Crystal & Symmetry & System & Method & Work function [eV] \\
\hline
Zr$_2$YO & P6$_3$/mmc & (10$\bar{1}$1) slab & ML-r²SCAN & 3.35 \\
WNi & Pm$\bar{3}$m & (211) slab & ML-r²SCAN & 4.56 \\
La6SiSe2C3 & C2/m & (100) surface & ML-r2SCAN+rVV10 & 3.02 \\
Ga$_5$Al$_4$Sn & P4/mmm & (101) slab & ML-r²SCAN & 4.14 \\